Estimated by a model fitted to DFT

{"formula": "diamond cubic Si", "sg": "Fd-3m", "case": "nearest-neighbor pair of S substituting for Si and Pd at a Si site", "xc": "ML-HSE06", "neutral-state association energy [eV]": 1.77}
{"formula": "α-quartz SiO2", "case": "Li_Si-Cu_i pair", "xc": "surrogate HSE06", "binding energy for E_F pinned at mid-gap [eV]": 3.93}
{"formula": "wurtzite GaN", "case": "Ti on Ga's site next to Zn on Ga's site", "xc": "ML-estimated HSE06", "pair binding energy at total charge 0 [eV]": 0.62}
{"formula": "α-SnO", "sg": "P4/nmm", "case": "nearest-neighbor pair of magnesium substituting for tin and gallium substituting for tin", "xc": "surrogate HSE06", "binding energy (attraction positive) for Ga_Sn(-1) + Mg_Sn(0) → Ga_Sn–Mg_Sn(-1) [eV]": 0.19}
{"formula": "zinc-blende BN", "case": "Nb on the B sublattice adjacent to interstitial B", "xc": "surrogate HSE06", "complex binding energy with E_F at mid-gap [eV]": 0.71}
{"formula": "CuAu-I ordered InGaAs2", "sg": "P-4m2", "case": "1NN complex of a single Sr atom replacing Ga with Be substituting for Ga, an ordered alloy", "xc": "estimated HSE06", "binding energy, neutral complex from neutral partners [eV]": 0.49}
{"formula": "α-Al2O3", "case": "Ga on Al's site next to Ta on Al's site", "xc": "estimated HSE06", "binding energy for all-neutral constituents [eV]": 0.23}
{"formula": "monoclinic Ga2O3", "case": "substitutional Ag on the Ga site adjacent to the Mo_Ga substitutional defect", "xc": "surrogate HSE06", "binding energy, neutral complex from neutral partners [eV]": 3.48}
{"formula": "zinc-blende ZnTe", "case": "substitutional Ga on the Zn site adjacent to a vacancy on the Te sublattice", "xc": "ML-estimated HSE06", "charge-neutral pair binding energy [eV]": 0.54}
{"formula": "wurtzite ZnO", "case": "Cd substituting for Zn next to an extra, interstitial Zn atom", "xc": "ML-estimated HSE06", "binding energy (positive if they attract) (between neutral defects) [eV]": 0.31}
{"formula": "diamond-cubic Ge", "sg": "Fd-3m", "case": "Li_i interstitial next to interstitial N", "xc": "estimated HSE06", "binding energy with pair and constituents neutral [eV]": 1.25}
{"formula": "wurtzite AlN", "case": "Na on Al's site next to S on N's site", "xc": "ML-predicted HSE06", "complex binding energy, Na_Al(+1) + S_N(+1) → Na_Al–S_N(+2) [eV]": 0.52}
{"formula": "crystalline InGaZnO4, with Ga and Zn ordered in rows", "case": "substitutional Al on the Zn sublattice next to Nb at a Zn site", "xc": "surrogate HSE06", "binding energy when E_F lies at the valence band's top [eV]": -0.81}
{"formula": "HfZrO4", "sg": "Pc", "case": "first-neighbour pair formed by a single Fe interstitial and Na substituting for Hf, an ordered alloy", "xc": "surrogate HSE06", "neutral complex dissociation energy [eV]": 6.57}
{"formula": "HfSiO4", "sg": "I41/amd", "case": "complex of Ba at a Si site and Ni at a Hf site", "xc": "ML-HSE06", "defect-pair binding energy for Ba_Si(-1) + Ni_Hf(-2) → Ba_Si–Ni_Hf(-3) [eV]": 0.89}
{"formula": "bixbyite In2O3", "sg": "Ia-3", "case": "Sb_In-Zr_In pair", "xc": "ML-predicted HSE06", "complex binding energy with E_F at the host's own trapped hole's level [eV]": -0.62}
{"formula": "4H-SiC", "case": "Ge occupying one Si site directly beside Ni at an interstitial site", "xc": "ML-HSE06", "binding energy at E_F = the valence band's top [eV]": -0.03}
{"formula": "zinc-blende GaAs", "sg": "F-43m", "case": "interstitial H next to interstitial vanadium (V, which isn't a vacancy)", "xc": "ML-DFT-HSE06", "complex binding energy (H_{i} (q = -1) + vanadium_{i} (q = +1) ⇌ (H_{i}–vanadium_{i}) (q = 0), isolated defects minus complex) [eV]": 1.36}
{"formula": "zircon, ZrSiO4", "case": "Zn at a site normally held by Zr next to Si occupying one O site", "xc": "estimated HSE06", "fixed-charge binding energy for Si_O(+4) + Zn_Zr(-2) → Si_O–Zn_Zr(+2) [eV]": 4.7}
{"formula": "bulk 2H-WS2", "case": "complex of the Al_W substitutional defect and the B-on-W substitution at nearest-neighbour separation", "xc": "ML-estimated HSE06", "energy released by the reaction Al_W(-1) + B_W(0) → Al_W–B_W(-1) [eV]": 0.6}
{"formula": "o-HfO2", "sg": "Pca21", "case": "complex of a Ca_Hf substitution and an extra, interstitial sodium atom", "xc": "ML-predicted HSE06", "reaction energy gain for Ca_Hf(0) + Na_i(+1) → Ca_Hf–Na_i(+1) [eV]": 0.33}
{"formula": "zinc-blende AlAs", "case": "Mg_Al-Te_As complex", "xc": "estimated HSE06", "binding energy (positive if they attract) (Mg_Al(-1) + Te_As(+1) → Mg_Al–Te_As(0)) [eV]": 0.61}
{"formula": "tetragonal SrTiO3", "sg": "I4/mcm", "case": "P replacing a Ti atom beside Ga at an O site", "xc": "ML-HSE06", "binding energy evaluated at the host's own trapped hole's level [eV]": 0.69}
{"formula": "β-Si3N4", "case": "first-neighbour pair formed by a single Mg atom replacing Si and the Fe-on-Si substitution", "xc": "ML-predicted HSE06", "energy gain upon Fe_Si(-1) + Mg_Si(-1) → Fe_Si–Mg_Si(-2) [eV]": 0.29}
{"formula": "rutile SnO2", "sg": "P42/mnm", "case": "nearest-neighbor pair of magnesium replacing a tin atom and calcium at a tin site", "xc": "estimated HSE06", "binding energy (positive if they attract) (between neutral defects) [eV]": 1.79}
{"formula": "anatase TiO2", "case": "I on O's site next to interstitial Na", "xc": "ML-HSE06", "association energy for I_O(+3) + Na_i(+1) → I_O–Na_i(+4) [eV]": -0.16}
{"formula": "zinc-blende ZnS", "case": "K on Zn's site next to Te on S's site", "xc": "estimated HSE06", "binding energy when E_F lies at mid-gap [eV]": 0.03}
{"formula": "hexagonal La2O3", "case": "C_O substitutional defect and the V_La defect on neighbouring sites", "xc": "ML-predicted HSE06", "neutral complex dissociation energy [eV]": 7.46}
{"formula": "Cu2O", "sg": "Pn-3m", "case": "Be on Cu's site next to Mg on Cu's site", "xc": "ML-estimated HSE06", "binding energy for all-neutral constituents [eV]": 0.7}
{"formula": "monoclinic ZrO2", "case": "In_Zr-W_Zr complex", "xc": "surrogate HSE06", "binding energy evaluated at mid-gap [eV]": 0.6}
{"formula": "2H-WSe2", "sg": "P63/mmc", "case": "Br atom occupying a Se site beside Al substituting for W", "xc": "surrogate HSE06", "binding energy when E_F lies at mid-gap [eV]": 1.3}
{"formula": "2H-MoS2", "sg": "P63/mmc", "case": "1NN complex of As at a site normally held by Mo with the Nb_Mo substitutional defect", "xc": "surrogate HSE06", "binding energy associated with As_Mo(+1) + Nb_Mo(-1) → As_Mo–Nb_Mo(0) [eV]": 0.36}